Machine-learning estimates for materials that may not exist (not first-principles results).

We ran ML-r²SCAN on rhombohedral CaSb2Te4 [R-3m] and found that its hole mass is 0.4 m_e.
When NaTl2PaSe4 [P2/m] is calculated with ML-r²SCAN+rVV10, the hole mass is 0.6 m_e.
We ran ML-r²SCAN+U on Mg2AgFeO6 [P21/c] and found that its hole mass is 4 m_e.
When In(FPO4)(F2PO4)·F2O [P21/c] is calculated with ML-r²SCAN, the hole mass is 23 m_e.
When monoclinic potassium holmium silver telluride KHo2Ag3Te5 [P21] is calculated with ML-r²SCAN+rVV10, the hole mass is 0.4 m_e.
We ran ML-r²SCAN+U on tetragonal chromium hafnium manganese oxide CrHfMnO6 [P42nm] and found that its hole mass is 3.1 m_e.
When monoclinic rubidium calcium lead sulfide Rb2CaPb2S4 [C2/m] is calculated with ML-r²SCAN+rVV10, the hole mass is 1.0 m_e.
We ran ML-r²SCAN on monoclinic lithium aluminum rhodium oxide Li2AlRhO4 [P2/m] and found that its hole mass is 2.7 m_e.
When orthorhombic cesium potassium indium arsenide Cs2KInAs2 [Ibam] is calculated with ML-r²SCAN+rVV10, the hole mass is 1.4 m_e.
When orthorhombic C10H18N4O3 [Amm2] is calculated with ML-r²SCAN+rVV10, the hole mass is 6 m_e.
When triclinic HfCe2Sr2BaN6 [P1] is calculated with ML-r²SCAN, the hole mass is 1.6 m_e.
We ran ML-r²SCAN on monoclinic V2TeO8 [Cm] and found that its hole mass is 4 m_e.
When monoclinic Ge2OF2 [C2/m] is calculated with ML-r²SCAN+rVV10, the hole mass is 1.7 m_e.
When PbTiO4 [Pc] is calculated with ML-r²SCAN, the hole mass is 2.9 m_e.
When KYW2O8 [C2/c] is calculated with ML-r²SCAN, the hole mass is 4 m_e.
When NbO2Br [Pm] is calculated with ML-r²SCAN+U, the hole mass is 1.8 m_e.
We ran ML-r²SCAN on monoclinic CaSiN2 [C2/c] and found that its hole mass is 1.9 m_e.
We ran ML-r²SCAN on triclinic C20H34N2NiO10 [P-1] and found that its hole mass is 16 m_e.
When tetragonal niobium oxide Nb2O5 [P4/n] is calculated with ML-r²SCAN, the hole mass is 3.1 m_e.
When rhombohedral copper rubidium oxide Cu3RbO2 [R-3m] is calculated with ML-r²SCAN, the hole mass is 1.7 m_e.
We ran ML-r²SCAN+rVV10 on monoclinic C7Cs12O6 [P21] and found that its hole mass is 5 m_e.
We ran ML-r²SCAN+rVV10 on trigonal Ra4SeSO2 [P-31m] and found that its hole mass is 1.4 m_e.
When orthorhombic Mn3Ac4Sr3Sb2O19 [Imma] is calculated with ML-r²SCAN+U, the hole mass is 0.9 m_e.
When tetragonal lithium gallium copper oxide LiGaCu2O4 [P4/nmm] is calculated with ML-r²SCAN, the hole mass is 1.7 m_e.
When Sc2CaGa8O16 [P21/c] is calculated with ML-r²SCAN, the hole mass is 7 m_e.
When monoclinic sodium titanium vanadium oxide NaTiVO5 [C2/c] is calculated with ML-r²SCAN, the hole mass is 2.8 m_e.
We ran ML-r²SCAN on rhombohedral thallium silver scandium fluoride TlAg2ScF6 [R-3] and found that its hole mass is 9 m_e.
When Li2MoO4 [Cmcm] is calculated with ML-r²SCAN, the hole mass is 3.1 m_e.
We ran ML-r²SCAN+U on rhombohedral SrCu2As2O8 [R-3] and found that its hole mass is 8 m_e.
We ran ML-r²SCAN+rVV10 on trigonal SnRb2As2O6 [P-3m1] and found that its hole mass is 3.1 m_e.
We ran ML-r²SCAN+rVV10 on monoclinic C2H8NBr [P21/m] and found that its hole mass is 4 m_e.
We ran ML-r²SCAN on triclinic silver actinium telluride Ag3AcTe2 [P-1] and found that its hole mass is 0.5 m_e.